Estimates, from a fitted model

compound | ML-estimated enthalpy of formation ΔH_f [eV/atom]
I₄Po is -0.21
InO₁₂Pa₂TaYb₂ is -3.50
Np₂Te₅ is -1.01
Cl₆Cs₂KPu is -2.38
B₈CaMoO₂₀Th₂ is -2.91
U₀.₈₉Sn₂.₁₁O₆ is -2.52
I₅Pa is -1.01
GeH₄O₁₀U₂ [Fddd] is -2.24
Mg₃Th is -0.06
O₅SU is -2.40
Br₂Po is -0.45
IrPd₃Pt₈Th₆ is -1.14